These calculated values have been blurred a little, so none is exact.

The approximate HSE06 number for the double acceptor level (1-/2-) below Ec of a Ti atom occupying a Mg lattice site next to a B atom occupying a Mg lattice site in Mg1 O1 (remark: B_Mg–Ti_Mg(-2) has rearranged away from the named sites; the host may rearrange around B_Mg–Ti_Mg(-2); some electrons of B_Mg–Ti_Mg(-2) may be the host's own; B_Mg–Ti_Mg can rearrange into a lower defect) is 1.04 eV.
System: a F atom occupying an O lattice site next to a B atom occupying a Si lattice site in N2 O1 Si2 (Cmc21, no. 36) (remark: B_Si–F_O(-2) is lower with its parts further apart; the host may rearrange around B_Si–F_O(-2)); functional: approximate HSE06; transition level (0/2-) below Ec: 1.03 eV.
At the approximate HSE06 level, the donor level (1+/0) below Ec for a germanium divacancy in zinc blende SiGe (F-43m, no. 216, an ordered alloy) (remark: v_Ge–v_Ge(+1) can rearrange into a lower defect; v_Ge–v_Ge(0) can rearrange into a lower defect; at or just beyond a band edge in HSE06) is 0.84 eV.
The predicted triple donor level (3+/2+) below Ec for a N atom occupying an O lattice site next to a La atom occupying a Hf lattice site in monoclinic HfO2 (P21/c, no. 14) (remark: the host may rearrange around La_Hf–N_O(+3); La_Hf–N_O(+2) has rearranged away from the named sites; the host may rearrange around La_Hf–N_O(+2)), using approximate HSE06, is about 4.0 eV.
For an interstitial H atom next to a Hf atom occupying an Al lattice site in α-Al2O3, the double acceptor level (1-/2-) below Ec at the approximate HSE06 level of theory is about 0.00 eV.
For a vacant O site next to a Mg atom occupying a Ti lattice site in tetragonal SrTiO3 (I4/mcm, no. 140) (remark: sensitive to the host's soft mode; the perfect host can distort, which the reference lacks; the host may rearrange around Mg_Ti–v_O(+2)), approximate HSE06 gives the transition level (2+/0) below Ec as about 2.69 eV.
The approximate HSE06 transition level (1+/1-) below Ec for an interstitial H atom in zinc blende SiGe (F-43m, no. 216, an ordered alloy) is 0.55 eV.
For a Ga antisite on the As site in As1 Ga1, the approximate HSE06 double acceptor level (1-/2-) below Ec is 0.3 eV.
Entry for Fe on Ga's site next to S on O's site in beta-Ga2O3 (C2/m) (remark: Fe_Ga–S_O(+6) may not be converged; Fe_Ga–S_O(+5) may not be converged; the host may rearrange around Fe_Ga–S_O(+5); the host may rearrange around Fe_Ga–S_O(+6)): approximate HSE06 transition level (6+/5+) below Ec = about 3.50 eV.
Here the double acceptor level (1-/2-) below Ec for a W atom occupying a Hf lattice site next to a Ba atom occupying a Hf lattice site in monoclinic HfO2 is given by approximate HSE06 as 1.83 eV.
Approximate HSE06 predicts the donor level (1+/0) below Ec for an Y atom occupying a Zr lattice site next to a F atom occupying an O lattice site in monoclinic ZrO2 to be about 4.74 eV.
If approximate HSE06 is used for B on C's site next to Ga on Si's site in 4H-SiC (P63mc) (remark: B_C–Ga_Si(+4) can rearrange into a lower defect; B_C–Ga_Si(+4) may not be converged; at or just beyond a band edge in HSE06), the resulting transition level (4+/0) below Ec is 3.26 eV.
For the transition level (1+/1-) below Ec for a vacant Sb site in Ga1 Sb1 (remark: v_Sb(-1) can rearrange into a lower defect; v_Sb can rearrange into a lower defect), the approximate HSE06 value is about 0.37 eV.
